Within ML-r²SCAN+rVV10 with HSE06 band edges, CuAu(101) on a GaN(10−10) (wurtzite type) substrate is found to have a Schottky barrier height for electrons of 1.58 eV.

Within ML-r²SCAN+rVV10 with HSE06 band edges, the Ca2Si(001)/CdZnTe2(112) [zincblende (110)] heterojunction is found to have a valence band offset E_v(Ca2Si) − E_v(CdZnTe2) of 0.93 eV.

Within ML-r²SCAN+rVV10 with HSE06 band edges, the Ru(10-11)/1L antimonene contact (remark: this method failed a lab check) is found to have a Schottky barrier height for electrons of 0.95 eV.

Within ML-r²SCAN+rVV10, Sb(0001) on a NaF(001) (rock salt type) substrate (remark: this method failed a lab check) is found to have an interfacial cleavage energy of 0.19 J m-2.

Within ML-r2SCAN, monoclinic CoNiSi2 in P2_1, #4 is found to have an estimated VBM–CBM gap of 0.00 eV.

Within ML-r2SCAN, melt-quenched amorphous TiO2-SiO2-Al2O3 (molar ratio 80.4:13.8:5.8) (remark: a learned potential made the glass) is found to have a static relative permittivity ε_r of 21.1.

A sulfur-site vacancy (VS) in monoclinic RbAg2TaS4 in P2/c, #13 was studied in ML-r²SCAN+rVV10 with HSE06 band edges (remark: further charges may be stable), where its transition level ε(0/+) measured from the VBM equals 0.47 eV.

Within ML-r2SCAN, the (100) surface of Ca3As3I2BrO6 in P21/m (from the bulk band edges) is found to have an E_vac − E_VBM of 6.23 eV.

an YO0.91N0.39 gate dielectric on InGaAs2 was studied in ML-r²SCAN with hybrid band edges (remark: a learned potential made the glass; this method failed a lab check), where its conduction band offset E_c(Y1O0.91N0.39) − E_c(InGaAs2) equals 1.84 eV.

trigonal RaPtAsO6 in P312, #149 was studied in ML-r2SCAN (remark: without LO-TO splitting), where its top zone-centre optical mode equals 682 1/cm.

Y6Ni2N in P21/c was studied in ML-PBEsol, where its formation energy from the elements equals -0.57 eV/atom.

monoclinic ordered Sb2Te2.5S0.5 in Cm, #8 was studied in ML-r²SCAN+rVV10, where its estimated VBM–CBM gap equals 0.32 eV.

A single Ag ↔ Ga site swap in tetragonal silver gallium oxide (AgGaO2) in I-42d, #122 (charge: 0) was studied in ML-r²SCAN+rVV10, where its E_f (close antisite pair) equals 2.54 eV.

the interface between ErPt2 and AlGaN2(000-1) was studied in ML-r2SCAN, where its interface energy per unit area equals 1.29 J m-2.

The (10-11) surface plane of rhombohedral calcium zirconate (CaZrO3) in R-3, #148 was studied in ML-RPBE, where its DFT (RPBE) adsorption energy for H* equals 1.17 eV.

Within ML-r²SCAN+rVV10, cubic Sn3Sb4 in P-43m, #215 is found to have an electron effective mass of 0.211 mₑ.

Within ML-r2SCAN, tetragonal Zr4NiTa in P4/mcc, #124 is found to have a formation energy from the elements of -0.10 eV/atom.

tetragonal BaTe3PbW9Se18 in I4_1/a, #88 was studied in ML-r²SCAN+rVV10, where its electron effective mass equals 1.37 mₑ.

Within ML-r2SCAN, trigonal ZrSnSiO6 in P-31c, #163 is found to have an electronic dielectric permittivity ε_el (r2SCAN meta-GGA) of 4.17.

Within ML-r²SCAN+rVV10, the orthorhombic B4N3P(110) surface in Pmn2_1, #31 is found to have a surface formation energy of 1.93 J m-2.

the InAs(110)/GeS(100) heterojunction, coincidence cell 2 was studied in ML-r²SCAN+rVV10 with HSE06 band edges, where its valence band offset E_v(InAs) − E_v(GeS) equals 0.02 eV.

Within ML-r²SCAN with HSE06 band edges, Al on Zn's site in KNa2Zn2SbO6 in P-1 (remark: further charges may be stable) is found to have a transition level ε(0/+) measured from the VBM of 3.60 eV.

An isolated Nb solute atom in platinum (Pt) was studied in ML-r2SCAN, where its solution enthalpy referenced to the pure solute element equals -3.55 eV.

Within ML-r²SCAN, quasi-harmonic to first order, monoclinic Sm3CoGaS7 in P2, #3 is found to have a mean linear thermal expansion coefficient at 300 K from r2SCAN of 11.3 10⁻⁶/K.

Within ML-r²SCAN+rVV10, cubic sodium bromide (NaBr) in Fm-3m, #225 is found to have an effective hole mass of 2.09 mₑ.

Within ML-RPBE, the rhombohedral MnPt2Zn2Al2(10-11) surface in R-3m, #166 is found to have a DFT (RPBE) adsorption energy for H* of -0.09 eV.

hexagonal SrRh in P6_3/mmc, #194 was studied in ML-r2SCAN, where its bulk elastic modulus equals 51.7 GPa.

Within ML-r2SCAN, monoclinic Y2ZrSc2Ga2Ru in C2, #5 is found to have a bulk elastic modulus of 83 GPa.

Within ML-r²SCAN on a learned potential's paths, Sr_i migration in cubic strontium aluminum niobate (Sr2AlNbO6) in Fm-3m, #225 (ion charge: 2, path: the easiest) is found to have an activation energy for migration of 1.38 eV.

Within ML-r²SCAN+rVV10, orthorhombic Rb2KAlP2 in Ibam, #72 is found to have an electron effective mass of 0.256 mₑ.

Nickel substituting for indium (NiIn) in rhombohedral CdInAsS in R3m, #160 was studied in ML-HSE06 (remark: further charges may be stable), where its transition level ε(−/0) measured from the VBM equals 0.23 eV.

Within ML-r²SCAN+rVV10, amorphous Hf69Y17Mn14 oxynitride with 42% N (remark: a learned potential made the glass) is found to have a formation energy relative to the pure elements of -2.72 eV/atom.